Estimates for ideal, clean interfaces

When trigonal AlAsO4(0001) with a hexagonal Ti3Al(0001) overlayer is calculated with ML-r2SCAN+rVV10 (remark: this method failed a lab check: work of separation), the work of separation (WoS) is 3.67 J/m².
We ran ML-r2SCAN+rVV10 on hexagonal Sr3GaN3(0001) with a hexagonal Li3N(11-20) overlayer and found that its work of separation (WoS) is 1.36 J/m².
When orthorhombic Cu3Al(001) with a cubic RuAl(110) overlayer is calculated with ML-r2SCAN+rVV10, the work of separation (WoS) is 3.86 J/m².
We ran ML-r2SCAN+rVV10 on tetragonal Co2B(110) with an orthorhombic V3B4(001) overlayer and found that its work of separation (WoS) is 5.08 J/m².
We ran ML-r2SCAN+rVV10 on I41md NbAs(001) on Fm-3m CaO(100) (remark: this method failed a lab check: work of separation) and found that its work of separation (WoS) is 2.68 J/m².
We ran ML-r2SCAN+rVV10 on orthorhombic Zr3AlN(001) with a hexagonal Ti(0001) overlayer and found that its work of separation (WoS) is 3.73 J/m².
When cubic Cu(100) with a cubic YPd3(110) overlayer is calculated with ML-r2SCAN+rVV10, the work of separation (WoS) is 3.18 J/m².
When cubic Ti3AlC(111) with a cubic CoSi(111) overlayer is calculated with ML-r2SCAN+rVV10, the work of separation (WoS) is 5.12 J/m².
We ran ML-r2SCAN+rVV10 on hexagonal CoSn(10-10) with an orthorhombic CrB4(100) overlayer and found that its work of separation (WoS) is 4.11 J/m².
We ran ML-r2SCAN+rVV10 on the Al-terminated 211 MAX-type Ti2AlN(0001)/K(110) interface (remark: this method has passed no lab check, and failed one on pairs that react) and found that its interfacial cleavage energy is 0.84 J/m².
We ran ML-r2SCAN+rVV10 on the Sr-terminated orthorhombic perovskite-type SrZrO3(010)/Ag(111) interface (remark: this method failed a lab check: a work of adhesion's change between two substrates) and found that its interfacial cleavage energy is 0.75 J/m².
When In(101) on Si-ended Mo3Si(110) (A15 structure) is calculated with ML-r2SCAN+rVV10 (remark: this method has passed no lab check, and failed one on pairs that react), the interfacial cleavage energy is 1.52 J/m².
When P-6m2 WN(10-10) on Pnma SrHfO3(001) is calculated with ML-r2SCAN+rVV10 (remark: this method failed a lab check: work of separation), the work of separation (WoS) is 1.4 J/m².
We ran ML-r2SCAN+rVV10 on cubic NaCl(100) with an orthorhombic NiSb2(110) overlayer (remark: this method failed a lab check: work of separation) and found that its work of separation (WoS) is 0.27 J/m².
We ran ML-r2SCAN+rVV10 on cubic CsH(100) with a tetragonal AgLaOS(102) overlayer and found that its work of separation (WoS) is 0.58 J/m².
When cubic Rb2Se(111) with a tetragonal WB(001) overlayer is calculated with ML-r2SCAN+rVV10 (remark: this method failed a lab check: work of separation), the work of separation (WoS) is 0.46 J/m².
When Cmcm CaAg(001) on Fd-3m LaPt2(110) is calculated with ML-r2SCAN+rVV10, the work of separation (WoS) is 2.23 J/m².
We ran ML-r2SCAN+rVV10 on the fluorite-type CoSi2(111)/K(110) interface (remark: this method has passed no lab check, and failed one on pairs that react) and found that its interfacial cleavage energy is 1.28 J/m².
When P-421c Pd4Se(110) on P3121 GeO2(10-10) is calculated with ML-r2SCAN+rVV10 (remark: this method failed a lab check: work of separation), the work of separation (WoS) is 2.17 J/m².
When tetragonal CaHI(001) with an orthorhombic SrHfO3(010) overlayer is calculated with ML-r2SCAN+rVV10, the work of separation (WoS) is 0.4 J/m².
When orthorhombic ZrSi2(010) with a cubic TaN(100) overlayer is calculated with ML-r2SCAN+rVV10, the work of separation (WoS) is 2.92 J/m².
When cubic CsBr(110) with an orthorhombic ZrSi2(001) overlayer is calculated with ML-r2SCAN+rVV10 (remark: this method failed a lab check: work of separation), the work of separation (WoS) is 0.5 J/m².
We ran ML-r2SCAN+rVV10 on orthorhombic CaPtO3(011) with a cubic NbN(100) overlayer (remark: this method failed a lab check: work of separation) and found that its work of separation (WoS) is 3.03 J/m².
We ran ML-r2SCAN+rVV10 on cubic Ca(111) with a hexagonal Zr5Al3C(10-11) overlayer and found that its work of separation (WoS) is 1.83 J/m².